Estimates from a network trained on simulations for materials that may not exist:

| crystal | symmetry | system | theory | remark | result |
|---|---|---|---|---|---|
| monoclinic Na$_{2}$ScF$_{6}$ | No. 14 | - | ML-r2SCAN+U | - | hole effective mass 16.7 mₑ |
| Sc5Sb3S | P63/mcm | neutral Sb vacancy, Sb-rich | ML-r2SCAN meta-GGA | - | defect formation energy 3.65 eV |
| amorphous Sb80Ta10Al10 oxide | - | - | an ML model of a learned potential | - | mass density (ρ) 4.60 g/cc |
| Pmn21 WTe2(001) on R-3 Y6WO12(10-11) | - | - | ML-r2SCAN+rVV10 | this method failed a lab check | ideal work of separation 0.41 J/m2 |